Surrogate-model predictions

Q: What does surrogate HSE06 hybrid DFT give for Nb migration by the interstitial mechanism in Si in Fd-3m (diamond-cubic, charge +3)?
A: The migration barrier is 1.64 eV.